largely disordered RuGa on amorphous Al2O3 with 7 O/nm² between them; ML-r²SCAN (remark: a learned potential made the glass); unrelaxed work of separation 2.28 J/m²